# Learned estimates of DFT results for known or invented materials

crystal & symmetry & case & functional & ionisation energy [eV] \\
\hline
SO3 & P21/c & (001) surface, from the bulk band edges & ML-r2SCAN meta-GGA & 9.77 \\
Mg$_{2}$GeS$_{3}$ & P$\bar{3}$m1 & (0001)-oriented surface, from the bulk band edges & ML-r2SCAN+rVV10 & 4.83 \\
TiPdO$_{4}$ & P2/c & (021)-oriented surface, from the bulk band edges & ML-HSE06 hybrid DFT & 8.11 \\
Sn$_{2}$HfO$_{6}$ & Pmmm & (010)-oriented surface, from the bulk band edges & ML-r2SCAN meta-GGA & 8.06 \\
Mo$_{3}$Sc$_{3}$Ca$_{6}$N$_{13}$ & C2/m & (31$\bar{1}$)-oriented surface, from the bulk band edges & ML-HSE06 hybrid DFT & 4.14 \\
WTa$_{3}$Sn$_{2}$MgLiO$_{16}$ & P$\bar{4}$2$_{1}$m & (001)-oriented surface, from the bulk band edges & ML-HSE06 hybrid DFT & 7.43 \\
CuCoO3 & R-3 & (01-12) surface, from the bulk band edges & ML-HSE06 hybrid DFT & 7.15 \\
Ac2NiO3F2 & Cccm & (011) surface, from the bulk band edges & ML-r2SCAN+U & 4.86 \\